Predictions of a model fitted to DFT for possibly hypothetical materials.

## SrMgTe$_2$ [P$\bar{3}$m1]
ML-r2SCAN and r2SCAN+rVV10 results
ε$_s$: 14